Estimates for ideal, clean interfaces

ML-estimated r2SCAN+rVV10 gives a RbPrSe2(10-14)/FeSi(110) stack a W_sep of 1 J m⁻².
ML-estimated r2SCAN+rVV10 predicts that a BaCu2O2(001)/NaYS2(10-14) stack has a W_sep of 1.5 J m⁻².
ML-estimated r2SCAN+rVV10 gives a NiSi2(111)/Sc5Ge3(0001) stack a W_sep of 2.5 J m⁻².
ML-estimated r2SCAN+rVV10 gives a PdGe(101)/Ta(110) stack a W_sep of 4 J m⁻².
ML-estimated r2SCAN+rVV10 predicts that a Pd4S(001)/Ni2Si(001) stack has a W_sep of 4.4 J m⁻².
ML-estimated r2SCAN+rVV10 gives a NaI(100)/NiF2(100) stack a W_sep of 0.5 J m⁻².
ML-estimated r2SCAN+rVV10 gives a Po(100)/MgGeO3(110) stack (remark: this method failed a lab check: work of separation) a W_sep of 0.4 J m⁻².
ML-estimated r2SCAN+rVV10 predicts that a Sr3P2O8(01-12)/t-HfO2(100) stack has a W_sep of 1.8 J m⁻².
ML-estimated r2SCAN+rVV10 predicts that P63/mmc Ti2AlC(0001) on Fm-3m KI(100) (remark: this method failed a lab check: work of separation) has a W_sep of 0.5 J m⁻².
ML-estimated r2SCAN+rVV10 predicts that a TiRu(111)/TaC(100) stack has a W_sep of 3.4 J m⁻².
ML-estimated r2SCAN+rVV10 gives a TiN(100)/KAuO2(010) stack (remark: this method failed a lab check: work of separation) a W_sep of 0.3 J m⁻².
ML-estimated r2SCAN+rVV10 predicts that an IrGe4(0001)/monoclinic MoTe2(001) stack has a W_sep of 0.8 J m⁻².